Estimated by a model fitted to DFT

polar orthorhombic hafnium(IV) oxide (Pca21), Si hopping between interstitial positions, 2- charge state / ML-hybrid DFT (HSE06) / migration barrier: 1.04 eV
indium monophosphide (InP), Ba hopping between interstitial positions, 2+ charge state / surrogate hybrid DFT (HSE06) / migration barrier: 1.28 eV
tetragonal tin(II) oxide (P4/nmm), I hopping between interstitial positions, 1+ charge state / ML-predicted DFT (r2SCAN) / migration barrier: 0.6 eV
anatase titanium(IV) oxide (I41/amd), Hf hopping between interstitial positions, 2+ charge state / estimated DFT (r2SCAN) / migration barrier: 1.59 eV
ordered zincblende Si0.5Ge0.5 (F-43m), Mn hopping between interstitial positions, 1- charge state / ML-hybrid DFT (HSE06) / migration barrier: 0.73 eV
zinc monoxide (ZnO), Fe hopping between interstitial positions, 1+ charge state / surrogate DFT (r2SCAN) / migration barrier: 0.53 eV
SnO2 (P42/mnm), vanadium migration by the interstitial mechanism, rutile, charge +2 / ML-DFT (r2SCAN) / migration barrier: 1 eV
gallium(III) antimonide (GaSb), S hopping between interstitial positions, 2- charge state / ML-hybrid DFT (HSE06) / migration barrier: 1.22 eV
zincblende boron monoarsenide (F-43m), diffusion of the Hf(B)-V(B) complex, 2+ charge state / ML-DFT (r2SCAN) / migration barrier: 4.07 eV
GeO2 (P42/mnm), S migration by the interstitial mechanism, rutile, charge 0 / estimated DFT (r2SCAN) / migration barrier: 0.9 eV
gallium monoarsenide (GaAs), Fe hopping between interstitial positions, neutral charge state / surrogate DFT (r2SCAN) / migration barrier: 0.54 eV
4H-carborundum (P63mc), diffusion of the Ca(C)-V(C) complex, 2+ charge state / estimated DFT (r2SCAN) / migration barrier: 4.84 eV
bixbyite scandium sesquioxide (Ia-3), diffusion of the B(Sc)-V(Sc) complex, 3- charge state / ML-estimated hybrid DFT (HSE06) / migration barrier: 2.14 eV
TiSi2 (Fddd), Sn migration by the vacancy mechanism, C54, on Si's site, paired with a vacancy of Si / ML-estimated DFT (r2SCAN) / migration barrier: 1.09 eV
α-quartz silicon(IV) oxide (P3221), Cr hopping between interstitial positions, 3+ charge state / ML-DFT (r2SCAN) / migration barrier: 0.55 eV
fluorite-type calcium difluoride (Fm-3m), Mo hopping between interstitial positions, 1+ charge state / ML-estimated DFT (r2SCAN) / migration barrier: 1.66 eV